Learned estimates of DFT results for known or invented materials (not calculations).

ML-r²SCAN gives Co2Pt5Cu2 (space group Cm) a shear modulus of 79 GPa.
ML-r²SCAN predicts that Hf5Co2NiGe4C (space group P-6m2) has a shear modulus of 98 GPa.